Within ML-r2SCAN+rVV10 with HSE06 band edges, Pnnm CuSe2(010) on P21/c La2SiO5(010) (remark: this method failed a lab check) is found to have an n-SBH of 4.2 eV.
Within ML-r2SCAN+rVV10 with HSE06 band edges, a hexagonal Hf (10-10) contact to cubic BeSe (110) (remark: this method failed a lab check) is found to have an n-SBH of 1.1 eV.